A fitted model's guesses for materials that may not exist (not simulated directly):

At the ML-r2SCAN with HSE06 band edges level, Zr2Rh deposited on Si(110) (remark: this method failed a lab check) shows a Schottky barrier height for electrons of 0.4 eV.
According to ML-r2SCAN meta-GGA, the Al2YbGe2(11-20) surface (P-3m1, No. 164) has an electron work function of 4.2 eV.
At the ML-r2SCAN and r2SCAN+rVV10 level, Sn2RbPSe2S3 (P2_1/m, No. 11) shows a clamped-ion dielectric permittivity ε(∞) of 6.7.
According to ML-r2SCAN+rVV10, amorphous Si65Al27Ti8 oxide (remark: a learned potential made the glass) has a ΔE_form of -3.0 eV per atom.
At the ML-r2SCAN+rVV10 level, the (001) surface of PdH6C4O4 (palladium(II) acetate) (P2_1/m, No. 11) shows a VBM depth below vacuum of 4.6 eV.
At the ML-r2SCAN meta-GGA level, Pd2Hf2Rb3O9 (P-62c, No. 190) (remark: without LO-TO splitting) shows an ω_max(Γ) of 708 cm⁻¹.
According to an ML model of the study of a defect (r2SCAN+rVV10, against HSE06's band edges), Se-site Ge in Au2Se3O10 (Cmc2_1, No. 36) (remark: further charges may be stable) has a defect formation energy for a midgap Fermi level, minimized over the allowed atomic chemical potentials of 2.2 eV.
At the ML-r2SCAN+rVV10 with HSE06 band edges level, VTe2/monolayer BiOCl (remark: this method failed a lab check) shows a Schottky barrier height for electrons of 0.2 eV.
According to ML-r2SCAN with hybrid band edges, the a-B0.7Y0.3O1.09N0.27/GaN interface (remark: a learned potential made the glass; this method failed a lab check) has an electron injection barrier of 3.0 eV.
According to ML-HSE06 hybrid DFT, Y2SrF8 (Pm, No. 6) has an estimated energy band gap of 9.6 eV.
According to ML-r2SCAN meta-GGA, TiB2 (P6/mmm) has a direction-averaged coefficient of linear thermal expansion (CLTE) at 300 K of 5 ×10⁻⁶ K⁻¹.
At the ML-r2SCAN meta-GGA level, amorphous Hf86Si9Cu5 oxide (remark: a learned potential made the glass) shows a low-frequency dielectric constant of 17.